Approximate values from a learned model for materials that may not exist.

La7Th4Bi5As6 (P4/mmm) by ML-r2SCAN+rVV10 => resistivity times mean free path along best axis 23.5 ×10⁻¹⁶ Ω m²
Mg8Ni4GeB2Rh (C2/m, no. 12) by ML-DFT-r2SCAN => interband ε2 (1 eV) 31.8
ZnS (P63mc), F on S's site, in the growth that favours it most by ML-r2SCAN with HSE06 band edges (remark: further charges may be stable) => formation energy with Fermi level at valence band top (charge +1) -0.66 eV
Be3BPON4 (P21, no. 4) by ML-r2SCAN with spin–orbit coupling => r2SCAN gap with the coupling 5.62 eV
K2MnO3 (Cmce) by ML-r2SCAN+U shifted to the HSE06 gap => efficiency of an ideal solar cell 0.5 μm thick by direct absorption 4.3 %
F-43m AlP(111)A on P63mc CdSe(10-10) by ML-r2SCAN+rVV10 => shortest distance across 2.41 Å
BaPtAl4 (Cmcm, no. 63) by ML-DFT-r2SCAN => cohesive energy 4.23 eV/atom
CdLu2Te4 (P-42m, no. 111) by ML-r2SCAN+rVV10 => electron mass (in the ab plane) 0.33 m_e